Estimates, from a fitted model

For each compound: ML-estimated θ_D [kelvins]; ML-estimated total thermal conductivity [W/(m K)]
ZnNi2O3 = 530 9
GeF₃ = 250 2.1
PdGa₄Ru = 320 18
CsV2ZnH5Se2O6 = 240 1.3
Al₀.₁₂In₀.₈₈As = 250 7.2
Cu₄SnSc = 350 29
SrCo₂In₉ = 210 27
YB₂Al₃ = 590 41